bcc V, dilute Ru impurity / ML-r²SCAN / heat of solution from its element: -1.3 eV
LiAc2TaS6 (space group R-3), Ac on Ta's site, in the growth that favours it most / ML-r2SCAN+rVV10 with HSE06 band edges (remark: further charges may be stable) / formation energy with Fermi level in mid gap: 2.6 eV
Zr4GeSb(11-20) (space group P-6m2) / ML-RPBE / adsorption energy of NH2 by RPBE: -1.6 eV
Os(0001)/1L GeSe junction / ML-r2SCAN+rVV10 with HSE06 band edges (remark: this method failed a lab check) / electron barrier: 0.9 eV